Task: estimate the ML-r²SCAN result for Ag2CdGeSe2S2 [Pmn21].
Answer: vibrational free energy at 298 K -44 meV/atom

Q: What does ML-r²SCAN give for ScGa(BO₃)₂ [R3̄]?
A: The vibrational free energy at 298 K is 86 meV/atom.

Q: What does ML-r²SCAN give for SbPr(SeS₄)₂ [P1̄]?
A: The vibrational free energy at 298 K is -18 meV/atom.

Q: What does ML-r²SCAN give for Cs₂Ba₂(CeO₃)₃ [I2₁3]?
A: The vibrational free energy at 298 K is -8 meV/atom.

Q: What does ML-r²SCAN give for SrNi₄Te₈ [I4/mmm]?
A: The vibrational free energy at 298 K is -51 meV/atom.

Task: estimate the ML-r²SCAN result for Ba₃Ga₂Pt₄O₁₄ [P321].
Answer: vibrational free energy at 298 K 34 meV/atom

Q: What does ML-r2SCAN+rVV10 give for NBiTe₃ [Pnma]?
A: The vibrational free energy at 298 K is -53 meV/atom.

Task: estimate the ML-r2SCAN+U result for YFeO₄ [I4₁/amd].
Answer: vibrational free energy at 298 K 37 meV/atom

Q: What does ML-r²SCAN give for Ca₃₀CdZnO₃₂ [P4/mmm]?
A: The vibrational free energy at 298 K is 28 meV/atom.

Task: estimate the ML-r2SCAN+U result for Rb₂Mn₃CoF₁₄ [I2₁3].
Answer: vibrational free energy at 298 K 10 meV/atom

Task: estimate the ML-r2SCAN+rVV10 result for Na₆CdTe₄ [P6₃mc].
Answer: vibrational free energy at 298 K -57 meV/atom

Q: What does ML-r2SCAN+rVV10 give for CaSnSe3 [Pnma]?
A: The vibrational free energy at 298 K is -38 meV/atom.

Q: What does ML-r²SCAN give for PdAl [P-1]?
A: The vibrational free energy at 298 K is -5 meV/atom.

Q: What does ML-r2SCAN+rVV10 give for RbHoS₂ [R3̄m]?
A: The vibrational free energy at 298 K is -28 meV/atom.

Q: What does ML-r²SCAN give for KCa₃SbO₆ [R3̄c]?
A: The vibrational free energy at 298 K is 28 meV/atom.

Q: What does ML-r²SCAN give for Na₃Li₃ZnSi₂ [P2₁/m]?
A: The vibrational free energy at 298 K is -8 meV/atom.

Q: What does ML-r²SCAN give for Ni₂As₂O₇ [C2/c]?
A: The vibrational free energy at 298 K is 49 meV/atom.

Q: What does ML-r²SCAN give for SrLaAlTcO6 [P2/m]?
A: The vibrational free energy at 298 K is 37 meV/atom.

Q: What does ML-r²SCAN give for InAgP₄PbSe₉ [P3m1]?
A: The vibrational free energy at 298 K is -38 meV/atom.

Q: What does ML-r²SCAN give for Li2CuAsSe3 [P-1]?
A: The vibrational free energy at 298 K is -28 meV/atom.

Q: What does ML-r²SCAN give for Ga2Ni2InSb [I-42d]?
A: The vibrational free energy at 298 K is -27 meV/atom.

Task: estimate the ML-r²SCAN result for MgSr2As2 [P-3m1].
Answer: vibrational free energy at 298 K -38 meV/atom

Q: What does ML-r2SCAN+U give for RaZn(SeO₃)₂ [C2/c]?
A: The vibrational free energy at 298 K is 14 meV/atom.

Q: What does ML-r²SCAN give for CaCd₂F₆ [P4₂/mnm]?
A: The vibrational free energy at 298 K is -4 meV/atom.

Q: What does ML-r2SCAN+U give for Ti4O7 [P1]?
A: The vibrational free energy at 298 K is 50 meV/atom.

Q: What does ML-r2SCAN+U give for PrMoO₄ [C2/c]?
A: The vibrational free energy at 298 K is 34 meV/atom.

Q: What does ML-r2SCAN+rVV10 give for Sr₃MgH₈Br₂N [P2₁/c]?
A: The vibrational free energy at 298 K is 113 meV/atom.

Q: What does ML-r2SCAN+rVV10 give for Al₂Te₂Se [R3̄m]?
A: The vibrational free energy at 298 K is -28 meV/atom.

Task: estimate the ML-r²SCAN result for CdAlPSe [R3m].
Answer: vibrational free energy at 298 K -11 meV/atom

Q: What does ML-r2SCAN+rVV10 give for Rb₂GdScS₄ [P3̄m1]?
A: The vibrational free energy at 298 K is -23 meV/atom.

Task: estimate the ML-r²SCAN result for Eu₂CuS₃ [Pnma].
Answer: vibrational free energy at 298 K -28 meV/atom

Task: estimate the ML-r2SCAN+rVV10 result for GaGeSe [R-3m].
Answer: vibrational free energy at 298 K -24 meV/atom